Estimates, from a fitted model

For each compound: ML-estimated band gap [eV]; ML-estimated total thermal conductivity [W/(m K)]
cesium gadolinium copper selenide (Cs2Gd4Cu4Se9) 1.60 0.8
cesium vanadium copper selenide (Cs2VCuSe4) 1.42 0.77
CsCl3 3.43 0.55
Nb7Cu3O19 1.70 2.3
GeSb 0.63 18
niobium oxide (Nb3O5) 0.33 3.5
LuSc(SrO3)2 2.93 2.6
Cu0.97Tl0.03In0.96Te2 0.99 3.4
Li2MoSeO6 4.09 1.6
Ti2P2PbO10 3.05 1.9
Cu0.32Bi1.2Sb0.8Se3 0.71 0.60
Fe0.95Cr0.05AgS2 0.79 3.5
indium lanthanum arsenide (In0.92La0.08As) 0.54 4.5
LuAg1.05Na0.7Sb5.75Se11 0.93 0.51
LiNbSe2O7 3.80 1.7
orthorhombic zinc palladium osmium sulfide (ZnPdOs2S6) (Cmmm, No. 65) 0.92 6.5
AlN0.15C1.85H6SeCl3 3.93 1.2
K3InP2 1.35 1.5
orthorhombic CdC2N4H8Se2Br2 (Pmn21, No. 31) 3.56 1.1
lanthanum gadolinium rhenium selenide (La0.06Gd1.94ReSe5) 0.75 1.3
SrTl2SiSe4 1.90 0.43
manganese calcium oxide (Mn0.95Ca0.05O) 3.85 5.1
AgBi0.99As0.01S2 0.94 0.38
zinc strontium selenide (Zn0.6Sr0.4Se) 2.70 1.3